ML estimates for materials that may not exist (not first-principles results)

[ML-DFT-r2SCAN] CaRhPtGa2 (P4/nmm): plasma energy ħω_p = 4.4 eV
[ML-DFT-r2SCAN] rhombohedral ScCrC2 (R-3m, No. 166): ħω_p (r²SCAN) = 3.3 eV